Within ML-r²SCAN, a dilute solid solution of tin in palladium (Pd) is found to have a dissolution energy from the elemental solute of -2.04 eV.

Within ML-r²SCAN, a dilute solid solution of manganese in yttrium (Y) (space group P6_3/mmc) is found to have a dissolution energy from the elemental solute of 0.57 eV.